Neither calculated nor measured, every value below is a machine-learned model's estimate of what the named method would find. Some random noise has been added.

What does surrogate r²SCAN give for the segregation energy (minimum dopant energy over interface sites minus its energy within the semiconductor) of RuO2 on Si(001) with substitutional S at the interface (remark: an idealized interface)? -3.04 eV.
The surrogate r²SCAN data give the impurity-modified work of separation for the Nb(110)-on-HfSiO4(101) interface carrying an amount of B equivalent to 0.95 ML (remark: not checked against measurements) as 0.9 J/m².
The surrogate r²SCAN interfacial dopant segregation energy for the Nb interstitial at an interface site in the Gd5Si3/Si(111) stack (remark: an idealized interface) is -2.14 eV.
For one N atom in an interstitial position at the boundary between Si(001) and a film of Ca (fcc) (remark: an idealized interface), the best-site segregation energy (interface minus semiconductor interior) at the surrogate r²SCAN level of theory is -2.31 eV.
Question: For a film of Sn(100) on Nb-terminated Nb2AlC(0001) with 1.1e15 Mn atoms per square centimetre at the interface (remark: not checked against measurements), what is the relaxed adhesion energy (work per area to split the interface, minimized over which surface keeps the impurity) in surrogate r²SCAN? Answer: about 2.88 J/m².
Checked the surrogate r²SCAN work of separation for the Mo(110)/Ta3N5(110) interface after the addition of 7.1 atoms/nm² of Ti (remark: not checked against measurements) and got 2.44 J/m².
Our surrogate HSE06 estimate of the binding energy E<sub>b</sub> for neutral pair from neutral constituents (positive if bound) for Nb<sub>Ca</sub>–Re<sub>Ca</sub> in cubic CaF<sub>2</sub> is -0.3 eV.
